Machine-learning estimates, not calculations

crystal  case  functional  result
4H-SiC  nearest-neighbour configuration of the Pd_C substitutional defect and Y on the C sublattice  estimated HSE06  charge-conserving binding energy for Pd_C(0) + Y_C(-1) → Pd_C–Y_C(-1) 0.95 eV
monoclinic HfO2  nearest-neighbor pair of substitutional Sc on the Hf sublattice and Mn in place of one Hf atom  ML-predicted HSE06  binding energy (positive if they attract) (Mn_Hf(-1) + Sc_Hf(-1) → Mn_Hf–Sc_Hf(-2)) -0.07 eV